Estimates, from a fitted model

Columns: ML-estimated elastic stiffness c_44 [gigapascals]; ML-estimated linear thermal expansion coefficient [10⁻⁶ K⁻¹]; ML-estimated thermal conductivity λ [W/(cm K)]; ML-estimated enthalpy of formation [eV/at.]
Im$\bar{3}$m K$_{0.99}$O$_{0.01}$ is 1.81 65.3 0.91 -0.04
CdGeS$_2$ is 19.4 13.8 0.0162 -0.51
Rh$_3$Al is 136 10.2 0.288 -0.52
Fe$_{0.98}$Ga$_{2.02}$O$_4$ is 97 6.4 0.063 -2.06
HfB$_{1.4775}$Ga$_{0.4925}$ is 174 7.5 0.374 -0.89
Mo$_{0.04}$Rh$_{0.96}$ is 170 8.6 0.84 -0.01
HfAu$_{0.56}$Al$_{1.44}$ is 91 9.6 0.184 -0.61
EuTe$_5$ is 9.1 17.9 0.068 -0.64
Zr$_{2.0855}$Sc$_{0.0645}$B$_2$Ir$_5$ is 127 7.3 0.099 -0.81
fluorine (F) (P6$_3$/mmc) is 1.35 43.2 0.0247 -0.22
Tl3SbSe3 is 8.5 22.4 0.00318 -0.35
Mo$_{2.15}$Pt$_{1.85}$ is 140 7.1 0.282 -0.30
Ta$_{1.0197}$V$_{0.0103}$Se$_2$ is 13.2 11.5 0.068 -0.89
CsCuF$_3$ is 16.7 22.0 0.0128 -2.37
SrMgC$_2$O$_6$ is 33.7 15.6 0.0314 -2.43
Mg$_{0.98}$Li$_{0.02}$ is 17.4 25.6 1.21 -0.02
Ta$_{0.8}$Mn$_{2.2}$ is 110 13.1 0.088 -0.14
Fe$_{0.72}$Ni$_{0.28}$ is 102 10.8 0.61 -0.01
Mn2.43Fe0.47Ca0.12Al1.98Si2.94Ge0.06O12 is 97 5.8 0.0413 -2.92
Fe0.14Ni0.86 is 125 12.1 1.14 -0.07
Te$_{0.99}$Se$_{0.01}$ is 30.4 27.9 0.0173 -0.02
GaSbS$_4$ is 17.9 11.6 0.0215 -0.47
VCF is 58 11.6 0.081 -1.43
gallane (GaH$_3$) is 5.7 27.1 0.060 0.17
Rb2IrTi6 is 11.3 16.6 0.068 -0.11
Pa$\bar{3}$ Nb$_{0.9}$As$_{0.1}$S$_{1.92}$ is 32.6 10.6 0.0266 -1.09
IO is 11.3 35.0 0.0223 -0.22
Ca$_5$Pd$_3$Cl$_6$O$_{26}$ is 18.8 25.3 0.0192 -1.11
MgNb4O11 is 69 6.3 0.0239 -2.92
Ti$_{0.72}$V$_{0.28}$ is 40.9 9.1 0.135 0.00
BaGe$_4$ is 21.4 16.2 0.068 -0.35
FeCoY is 40.1 11.9 0.119 -0.18